Formula  Space group  Case  Functional  Defect formation enthalpy ΔH_f [eV]
TmP5O14  C2/c  neutral vacant Tm site (VTm), μ_Tm at the Tm-rich limit  ML-r2SCAN  16.49
Sr3Pd4Si4  P2  neutral Sr vacancy, Sr-rich  ML-r2SCAN  3.10
Sc2GeS  I41/amd  neutral S vacancy, S-rich  ML-HSE06  4.73
YHf6Fe7Ge7  R3  neutral Hf vacancy, Hf-rich  ML-r2SCAN  2.62